{"formula": "Y2SbPS4", "sg": "Imma", "xc": "ML-r2SCAN", "bulk elastic modulus [GPa]": 64}
{"formula": "PtRh₅", "sg": "P6̄", "xc": "ML-r2SCAN", "bulk elastic modulus [GPa]": 280}